ML-HSE06+SOC gives the interface of Ga0.8125Al0.1875As0.1875P0.8125 with InAsP (P content 25%), coherently strained to (001)-oriented GaAs0.5Sb0.5 (remark: this method failed a lab check) a conduction band discontinuity ΔEc (positive if higher in InAs0.75P0.25) of -0.5 eV.